| Formula | Symmetry | System | Functional | Surface formation energy [J/m²] |
|---|---|---|---|---|
| Sc₂Hf₆Y₂N₉ | I4̄ | (100)-oriented surface | ML-r²SCAN | 1.61 |
| AlCd₂AgTe₄ | I4̄2m | (110)-oriented surface | ML-r2SCAN+rVV10 | 0.41 |
| ZnPt₃GeSi | P2₁/c | (201̄)-oriented surface | ML-r²SCAN | 1.32 |
| AuCuPdMg | Pmmm | (112)-oriented surface | ML-r²SCAN | 1.30 |